Estimates from a network trained on simulations for possibly hypothetical materials

When Bi3CuO6 (Pmmm) is calculated with ML-DFT (r2SCAN), the static dielectric constant is 41.1.

When C11H7O3Re (P-1) is calculated with ML-DFT (r2SCAN), the estimated energy band gap is 3.02 eV.